These calculated values have been blurred a little, so none is exact

{"formula": "baddeleyite-type HfO2", "case": "La on Hf's site next to Y on Hf's site", "xc": "approximate HSE06", "Fermi-level-dependent binding energy at mid-gap [eV]": -0.43}